Q: What does ML-r2SCAN give for amorphous In–Ge–As–Se (18 at.% In, 9 at.% Ge, 17 at.% As and 56 at.% Se) (remark: a learned potential made the glass)?
A: The ε(0) is 14.8.

Q: What does ML-r2SCAN with HSE06 band edges give for the Au_Al defect in CuAlS2 (I-42d, tetragonal) (defect formation energy minimized over growth conditions) (remark: further charges may be stable)?
A: The ΔH_f (E_F = E_VBM + E_g/2) is 0.38 eV.

Q: What does ML-r2SCAN+rVV10 give for amorphous TaNbBiOx (Ta:Nb:Bi = 55:31:14) (remark: a learned potential made the glass)?
A: The mass density (ρ) is 6.63 g/cc.

Q: What does ML-r2SCAN give for the (112) surface of KCoZrS3 (P21/m)?
A: The ionization potential (IP) is 4.04 eV.